In place of calculations or measurements, all entries below give a machine-learned model's estimate of what the named method would yield. Some random noise has been added.

Turning to one palladium atom in an interstitial position at the Si(111) face beneath a layer of Pd₅B₂ (remark: an idealized interface), the surrogate r2SCAN solute segregation energy (energy with the dopant at its preferred interface site less that with it in the semiconductor) amounts to about -1.2 eV.
For a substitutional beryllium atom where Ti₃Cu₄ meets Ge(100) (remark: an idealized interface), surrogate r2SCAN gives the best-site segregation energy (interface minus semiconductor interior) as -0.7 eV.
The entry for the F_i defect sitting between the Er₅Si₃ (Mn5Si3 type) film and the Si(111) surface (remark: an idealized interface) records the surrogate r2SCAN segregation energy per dopant atom as -4.56 eV.
Turning to the silver interstitial located at the Si(110)/YPt₂ (relaxed from COD 2310882) boundary (remark: an idealized interface), the surrogate r2SCAN minimum segregation energy (interface minus semiconductor interior, at the most favourable site) amounts to -1.3 eV.
Applied to the Nb_i defect at the buried interface of a-HfO₁.₂₂N₀.₅₂-covered SiGe(100) (remark: an idealized interface; a learned potential made the glass), surrogate r2SCAN gives the segregation energy per atom (most stable interface position minus a position inside the semiconductor) as about -1.6 eV.
As for the Pd_i defect at the Si(100) face beneath a layer of Y₂C (remark: an idealized interface), the segregation energy (best interface site versus semiconductor bulk, negative values favour pile-up) with surrogate r2SCAN comes out at -2.4 eV.
The surrogate r2SCAN result for the segregation energy (dopant energy at the best interface site minus that inside the semiconductor) of the PtSn/Si(110) heterointerface hosting a single zinc interstitial (remark: an idealized interface) is -2.1 eV.
According to surrogate r2SCAN, the dopant segregation energy (positive if the dopant prefers the semiconductor interior to every interface site) for the TaGe₂/Si(100) heterointerface hosting sulfur on the Si sublattice (remark: an idealized interface) equals -2.0 eV.
Method: surrogate r2SCAN; property: interface segregation energy; structure: sulfur on the Si sublattice located at the Si(100)/Mo boundary (remark: an idealized interface); value: about -2.3 eV.
For the interface segregation energy (referenced to the dopant inside the semiconductor, negative if the best interface site attracts it) of an extra boron atom between lattice sites placed at the HfGe₂-on-Si(100) interface (remark: an idealized interface), surrogate r2SCAN yields -2.6 eV.
For interstitial fluorine at the Ta (bcc)/Si(100) interface (remark: an idealized interface), the interface segregation energy (lowest-energy interface site minus semiconductor bulk site) expected from surrogate r2SCAN is -1.76 eV.
The surrogate r2SCAN number for the segregation energy (best interface site versus semiconductor bulk, negative values favour pile-up) of interstitial gold at the interface that Si(111) forms with WGe₂ (MoSi2 type) (remark: an idealized interface) is about -2.0 eV.
